ML estimates for possibly hypothetical materials

* tetragonal URu₂Pd₉ (space group P4/mmm, no. 123): ML-DFT-r2SCAN maximum spin moment within an atomic sphere 1.9 Bohr magnetons